Estimated by a model fitted to DFT

germanium, Li at an interstitial site in the first coordination shell of the Li_i defect | surrogate HSE06 (remark: shallow levels aren't counted) | ε(+2/0) referenced to the valence band edge: 0.63 eV
4H-SiC, single Sc atom replacing C directly beside a single F atom replacing Si | surrogate HSE06 | association energy for F_Si(0) + Sc_C(-1) → F_Si–Sc_C(-1): 3.41 eV
alpha-GaN, La on Ga's site next to interstitial F | ML-estimated HSE06 (remark: shallow levels aren't counted) | distance of the 0/-1 level below the conduction band: 2.4 eV
zinc-blende InP, Cr_i defect paired with the F-on-P substitution at nearest-neighbour distance | ML-estimated HSE06 | pair binding energy (F_P(0) + Cr_i(0) → F_P–Cr_i(0)): 0.99 eV
polar orthorhombic HfO2, C atom occupying a Hf site paired with Si at a Hf site | ML-HSE06 | binding energy (positive if they attract) (C_Hf(-2) + Si_Hf(-2) → C_Hf–Si_Hf(-4)): 1.25 eV
hexagonal BN, Al on B's site next to interstitial Co | surrogate HSE06 | neutral binding energy: 1.9 eV
alpha-quartz GeO2 in P3121, Be_Ge-V_O pair | surrogate HSE06 (remark: shallow levels aren't counted) | thermodynamic charge transition level (+1/0) from the valence band: 1.79 eV
InGaZnO4 in P2/m, Hf-on-Zn substitution and one Li atom in place of a host Ga atom on neighbouring sites, an ordered alloy | ML-estimated HSE06 (remark: shallow levels aren't counted) | energy of the +2/+1 transition above the valence band top: 0.11 eV
monoclinic ZrO2, B substituting for Zr as a nearest neighbour of the O vacancy | ML-HSE06 | energy released by the reaction B_Zr(-1) + v_O(+1) → B_Zr–v_O(0): 1.03 eV
β-Ga2O3, I on O's site next to S on O's site | ML-predicted HSE06 (remark: shallow levels aren't counted) | transition level for +5/+3 relative to the VBM: 0.87 eV
SiO2, diffusing Bi interstitials with charge 0, α-quartz | ML-estimated r2SCAN | migration energy: 0.54 eV
silicon, Pd_Si-Sb_Si complex | ML-HSE06 | binding energy for all-neutral constituents: 0.85 eV
rutile SnO2, nearest-neighbour pair of Ta at a site normally held by Sn and S occupying one O site | surrogate HSE06 | binding energy (positive if they attract) (S_O(+4) + Ta_Sn(+1) → S_O–Ta_Sn(+5)): -0.89 eV
zincite (ZnO), Mo_Zn-Fe_i pair | ML-estimated HSE06 (remark: shallow levels aren't counted) | transition level above valence band (+5/+4): 0.3 eV
wurtzite AlN in P63mc, Li-on-Al substitution directly beside an interstitial Cl atom | estimated HSE06 (remark: shallow levels aren't counted) | ε(0/-1) above the valence band maximum: 1.49 eV
hafnon, HfSiO4, Zr at a site normally held by Hf with an extra K atom between lattice sites as its nearest neighbour | ML-estimated HSE06 | association energy for Zr_Hf(-1) + K_i(-1) → Zr_Hf–K_i(-2): 0.11 eV
α-Al2O3, vacancy-assisted Te on O sites (with V_O), q = +2 | estimated r2SCAN | rate-limiting migration barrier: 3.92 eV
zinc-blende SiGe, nearest-neighbor pair of N at a Ge site and Ga at a Si site, an ordered alloy | ML-estimated HSE06 | binding energy at E_F = mid-gap: 0.89 eV
Hf0.5Zr0.5O2 in hafnia's polar orthorhombic form, with Hf and Zr in alternate (001) planes, nearest-neighbor pair of sodium substituting for zirconium and a Na_Zr substitution | ML-estimated HSE06 | binding energy (positive if they attract) (Na_Zr(0) + Na_Zr(+1) → Na_Zr–Na_Zr(+1)): 1.16 eV
rhombohedral LiTaO3, N substituting O and migrating via a O vacancy in the -1 charge state | estimated r2SCAN | migration barrier: 3.37 eV